crystal	space group	functional	resistivity times mean free path along worst axis [×10⁻¹⁶ Ω m²]
Ir5InAl4	P4/mmm	ML-r2SCAN	21.2
Zn5Au4Al	P4/mmm	ML-r2SCAN	12.9
Nb38Cu2Ir7Pt9	#160	ML-r2SCAN	26.7
MnCoPdPt	#119	ML-r2SCAN	14.9
Ca2Zn5In4Fe18Pd	#6	ML-r2SCAN	27.1
Mg3Au	Immm	ML-r2SCAN	14.2
Sc6Ir5Cu	#65	ML-r2SCAN	24.1
NiPt2Al3	#164	ML-r2SCAN	10.5
Cu3Pd4Ga	#51	ML-r2SCAN	19.0
La6Hg5Sb	#65	ML-r2SCAN	31.4
Tb6FeBi2	#189	ML-r²SCAN+rVV10	49.9
PaCuRu3	#11	ML-r2SCAN	31.2